BL InSI / ML-r2SCAN+rVV10 (remark: this method failed a lab check) / W_sep: 0.208 J m-2